These calculated values have been blurred a little, so none is exact

According to approximate HSE06, F at an O site next to a N interstitial in monoclinic HfO2 in P21/c (remark: F_O–N_i can rearrange into a lower defect) has a +4/+3 charge-state transition energy above the VBM of 0.72 eV.
According to approximate HSE06, the Al_Zr-C_O complex in Hf0.5Zr0.5O2 in hafnia's polar orthorhombic form, with Hf and Zr in alternate (001) planes has a thermodynamic 0/-3 level above the valence band of 3.3 eV.
According to approximate HSE06, Ti replacing a Ga atom beside N replacing an O atom in β-Ga2O3 (remark: at or just beyond a band edge in HSE06) has an energy of the 0/-1 transition above the valence band top of 4.2 eV.
According to approximate HSE06, substitutional P on the Si sublattice next to a Ti_Si substitution in β-Si3N4 (remark: some electrons of P_Si–Ti_Si(-3) may be the host's own; some electrons of P_Si–Ti_Si(-4) may be the host's own; P_Si–Ti_Si(-4) may not be converged) has a (-3/-4) level measured from the valence band maximum of 5.4 eV.
At the approximate HSE06 level, a Ge atom occupying an Al site next to a vacancy on the Al site in α-Al2O3 (remark: Ge_Al–v_Al(-4) may not be converged; Ge_Al–v_Al can rearrange into a lower defect) shows a transition level above valence band (-2/-4) of 6.6 eV.